Surrogate-model predictions

## P63/m Sr3GaN3(0001) on F-43m BeSe(111)A
surrogate r2SCAN+rVV10 results
work of separation: 1.6 J/m²

## TiTe₂ (0001)/AlF₃ (0001)
surrogate r2SCAN+rVV10 results
remark: this method failed a lab check: work of separation
work of separation: 0.1 J/m²

## TaB (010)/GdSb (100)
surrogate r2SCAN+rVV10 results
work of separation: 3.5 J/m²

## Fe₃Si (111)/YPt₃ (100)
surrogate r2SCAN+rVV10 results
work of separation: 4.6 J/m²

## LaRu₂ (110)/Ta₂AlC (0001)
surrogate r2SCAN+rVV10 results
work of separation: 4.8 J/m²

## CuSe₂ (001)/CsAgO (100)
surrogate r2SCAN+rVV10 results
remark: this method failed a lab check: work of separation
work of separation: 0.5 J/m²

## Cu (111)/TlCl (100)
surrogate r2SCAN+rVV10 results
remark: this method failed a lab check: work of separation
work of separation: 0.6 J/m²

## TiN (100)/PrMg₂ (100)
surrogate r2SCAN+rVV10 results
work of separation: 1.9 J/m²

## Pb(111) on PbWO4(001) (scheelite structure)
surrogate r2SCAN+rVV10 results
remark: this method failed a lab check: a work of adhesion's change between two substrates
work of separation: 0.5 J/m²

## P6/mmm LaCu2(0001) on Cmc21 Zn2PN3(100)
surrogate r2SCAN+rVV10 results
remark: this method failed a lab check: work of separation
work of separation: 1.9 J/m²

## β-W (110)/InI (010)
surrogate r2SCAN+rVV10 results
remark: this method failed a lab check: work of separation
work of separation: 2 J/m²

## PdCoO₂ (011̄5)/Ag₂F (101̄0)
surrogate r2SCAN+rVV10 results
work of separation: 1.6 J/m²

## Cmcm SrSn(010) on Pbcn V2C(010)
surrogate r2SCAN+rVV10 results
work of separation: 2 J/m²

## TiO (001)/Mg₂SiO₄ (100)
surrogate r2SCAN+rVV10 results
remark: this method failed a lab check: work of separation
work of separation: 1.5 J/m²

## YbIn (111)/TaC (100)
surrogate r2SCAN+rVV10 results
work of separation: 1.8 J/m²

## Fe (100)/ThOS (001)
surrogate r2SCAN+rVV10 results
remark: this method failed a lab check: work of separation
work of separation: 2.5 J/m²

## TaAs₂ (201̄)/AgCl (100)
surrogate r2SCAN+rVV10 results
remark: this method failed a lab check: work of separation
work of separation: 0.9 J/m²

## TiSb₂ (112)/HoTl (111)
surrogate r2SCAN+rVV10 results
work of separation: 2.3 J/m²

## ZrC (100)/MnSb (101̄1)
surrogate r2SCAN+rVV10 results
work of separation: 1.9 J/m²

## Cu (100)/KCl (100)
surrogate r2SCAN+rVV10 results
remark: this method failed a lab check: work of separation
work of separation: 0.4 J/m²

## NiMnSb (111)/Bi₂Se₃ (0001)
surrogate r2SCAN+rVV10 results
remark: this method failed a lab check: work of separation
work of separation: 1.6 J/m²

## Ni₃Si (111)/LiOH (001)
surrogate r2SCAN+rVV10 results
remark: this method failed a lab check: work of separation
work of separation: 0.4 J/m²

## Y (0001) on a Nb₂C (011̄1) substrate
surrogate r2SCAN+rVV10 results
remark: this method has passed no lab check, and failed one on pairs that react
work of separation: 3 J/m²

## Pt₂Ge₃ (100)/V₈N (100)
surrogate r2SCAN+rVV10 results
work of separation: 4.1 J/m²